Neural-network predictions for known or invented materials (not simulated directly).

Calculations on monoclinic Sn6O13 [C2, No. 5] with ML-HSE06 yield a heat of formation of -1.46 eV atom⁻¹.